Q: What does ML-r2SCAN shifted to the HSE06 gap give for Sr₂LiMoO₆ [P2₁/c]?
A: The α_direct at λ = 589 nm is 9.3 per μm.

Task: estimate the ML-r2SCAN+U shifted to the HSE06 gap result for Cs₂RbMo₃F₁₂ [R3̄m].
Answer: α_direct at λ = 589 nm 0.0 per μm

Task: estimate the ML-r2SCAN+rVV10 shifted to the HSE06 gap result for I₁₂H₈Br₂N₄Ni [Fdd2].
Answer: α_direct at λ = 589 nm 5.2 per μm

Task: estimate the ML-r2SCAN+rVV10 shifted to the HSE06 gap result for C₆H₁₂O₄Se [P2₁].
Answer: α_direct at λ = 589 nm 0.0 per μm

Q: What does ML-r2SCAN shifted to the HSE06 gap give for CoPO₄ [Cmcm]?
A: The α_direct at λ = 589 nm is 0.0 per μm.

Q: What does ML-r2SCAN+U shifted to the HSE06 gap give for Tl₄MnFe₃O₁₀ [P2₁/c]?
A: The α_direct at λ = 589 nm is 0.1 per μm.

Task: estimate the ML-r2SCAN shifted to the HSE06 gap result for InGeNbO₆ [P4₂nm].
Answer: α_direct at λ = 589 nm 0.0 per μm

Task: estimate the ML-r2SCAN+rVV10 shifted to the HSE06 gap result for SrLi₃Ca₂P₃ [C222₁].
Answer: α_direct at λ = 589 nm 0.3 per μm

Task: estimate the ML-r2SCAN+U shifted to the HSE06 gap result for Be₃VO₄ [Pm3̄m].
Answer: α_direct at λ = 589 nm 0.0 per μm

Q: What does ML-r2SCAN shifted to the HSE06 gap give for K₂Ba₂B₁₀O₁₇(OH)₂ [P1]?
A: The α_direct at λ = 589 nm is 0.0 per μm.

Task: estimate the ML-r2SCAN+rVV10 shifted to the HSE06 gap result for RbMg₂NpS₅ [Immm].
Answer: α_direct at λ = 589 nm 7.8 per μm

Task: estimate the ML-r2SCAN+rVV10 shifted to the HSE06 gap result for Hg₂₆H₃₆N₂O₆P₂ [P1̄].
Answer: α_direct at λ = 589 nm 3.9 per μm

Task: estimate the ML-r2SCAN shifted to the HSE06 gap result for ErMoO₄Cl [C2/m].
Answer: α_direct at λ = 589 nm 0.0 per μm

Task: estimate the ML-r2SCAN shifted to the HSE06 gap result for ScGeO₂(BO₃) [P2₁/c].
Answer: α_direct at λ = 589 nm 0.0 per μm

Q: What does ML-r2SCAN shifted to the HSE06 gap give for SrIn₂O₄ [P2₁/c]?
A: The α_direct at λ = 589 nm is 0.0 per μm.

Q: What does ML-r2SCAN+rVV10 shifted to the HSE06 gap give for K₂Mg₂BiAs [P4mm]?
A: The α_direct at λ = 589 nm is 5.1 per μm.